# Machine-learning estimates for real and hypothetical materials

According to ML-DFT-r2SCAN, Ba<sub>5</sub>WSb<sub>2</sub> [Amm2] (remark: probably metallic, and in good metals electrons carry most of the heat) has a minimum phonon thermal conductivity of 0.265 W/m-K.
At the ML-r2SCAN+rVV10 level, the hexagonal tungsten carbide (11-20)/trigonal silicon nitride (10-10) interface shows a minimum interfacial distance of 1.81 Å.
According to ML-DFT-r2SCAN, Sn<sub>2</sub>Nb<sub>2</sub>Ba [I4/mmm] has a bulk resistivity × electron mean free path of 22.3 ×10⁻¹⁶ Ω m².
At the ML-DFT-r2SCAN level, Ga<sub>8</sub>ZnSn<sub>6</sub> [R-3] shows a −ε<sub>1</sub>/ε<sub>2</sub> at 633 nm of 1.04.
At the ML-r2SCAN+rVV10 level, I41/amd YPO4(100) on Fd-3m Ge(111) shows a minimum interfacial distance of 2.03 Å.
At the ML-DFT-r2SCAN level, InNiY<sub>3</sub>Te<sub>7</sub> [P6<sub>3</sub>] (at 300 K) shows a κ<sub>ph</sub> ∥ c of 0.88 W/m-K.
At the ML-DFT-r2SCAN level, CaSbIn [C2] shows an elastic stiffness constant C<sub>44</sub> of 19.9 GPa.
According to ML-DFT-r2SCAN, HfTb<sub>2</sub>MnS<sub>6</sub> [R3] (at 300 K) has a κ<sub>ph</sub> ∥ c of 2.11 W/m-K.
At the ML-r2SCAN+rVV10 level, Pnma Co2Si(101) on Ia-3 In2O3(110) shows an interface dipole (ID) of 0.73 eV.
According to ML-r2SCAN+rVV10, CsSbSe2 [P21/m] has a dE_g/dP of -15 meV/GPa.
According to ML-DFT-r2SCAN, Y<sub>3</sub>Ti<sub>2</sub> [P4/nmm] has a volume per atom of 26.8 Å3/atom.
At the ML-r2SCAN+rVV10 and r2SCAN level, RuHg<sub>2</sub>Rb<sub>2</sub>Cl<sub>8</sub> [C2/m] shows an IR intensity of the most intense mode of 279 km/mol.
At the ML-DFT-r2SCAN level, Pt<sub>7</sub>Ni<sub>11</sub>CuAl<sub>3</sub> [R3] shows a reflectance at 650 nm of 65.6 %.
According to ML-r2SCAN+rVV10, amorphous B62Hf38 oxide (remark: a learned potential made the glass) has a mean bond distance of 1.792 Å.
According to ML-DFT-HSE06, NaKGeF<sub>6</sub> [Pnma] has a n of 1.360.
At the ML-DD-r2SCANH with spin-orbit coupling level, BaBi<sub>4</sub>Ti<sub>4</sub>O<sub>15</sub> (barium bismuth titanate) [Cm] shows a DD-r2SCANH minimum direct gap minus fundamental gap of 0.252 eV.